This document contains no calculations or measurements, only machine-learned estimates of what each named method would give. Some random noise has been added.

At the ML-predicted r2SCAN level, the dopant segregation energy (positive if the dopant prefers the semiconductor interior to every interface site) for a single Fe interstitial placed at the Ni2Ge (Co2Si type)-on-Si(110) interface (remark: an idealized interface) is -2.3 eV.
For the trapping energy (energy released when the neutral cluster binds one more neutral interstitial) of a vacancy with two Sn on neighbouring lattice sites in Si (Fd-3m) after capturing a single Cr interstitial, ML-predicted HSE06 yields 2.3 eV.
With ML-predicted HSE06, the attachment energy (one extra neutral interstitial joining a neutral cluster, positive if bound) for the complex formed when an extra Hf atom between lattice sites joins a vacancy whose nearest neighbours include three C in germanium is about 6.30 eV.
Going by ML-predicted r2SCAN, the interfacial work of separation (both surfaces relaxed, impurity retained by the one that binds it more strongly) for the Ir(111)/Al-ended 312 MAX-type Ti3AlC2(0001) junction incorporating Zr at a coverage of 0.44 ML (remark: not checked against measurements) should be 2.60 J/m2.
